Calculated results with some random noise added

{"compound": "HfZrO4", "space_group": "Pc", "system": "Ta atom occupying a Hf site beside a La_Zr substitution, an ordered alloy", "method": "approximate HSE06", "remark": "some electrons of La_Zr–Ta_Hf(-4) may be the host's own; some electrons of Ta_Hf(-4) may be the host's own", "binding energy when E_F lies at the conduction band's bottom [eV]": 0.1}
{"compound": "monoclinic HfO2", "system": "F on O's site next to Si on Hf's site", "method": "approximate HSE06", "binding energy with pair and constituents neutral [eV]": 1.42}
{"compound": "monoclinic ZrO2", "system": "substitutional Ge on the Zr site and one Mg atom in place of a host Zr atom side by side", "method": "approximate HSE06", "stabilization energy of the pair in Ge_Zr(-2) + Mg_Zr(-2) → Ge_Zr–Mg_Zr(-4) [eV]": -0.8}
{"compound": "wurtzite GaN", "system": "O on N's site next to a vacancy of Ga", "method": "approximate HSE06", "binding energy at E_F = mid-gap [eV]": 2.06}
{"compound": "4H-SiC", "system": "complex of O at an interstitial site and a single Ga atom replacing Si at nearest-neighbour separation", "method": "approximate HSE06", "binding energy evaluated at the conduction band's bottom [eV]": -1.4}
{"compound": "beta-Si3N4", "space_group": "P63/m", "system": "boron in place of one silicon atom beside an aluminum atom occupying a silicon site", "method": "approximate HSE06", "binding energy associated with Al_Si(-1) + B_Si(-1) → Al_Si–B_Si(-2) [eV]": -0.55}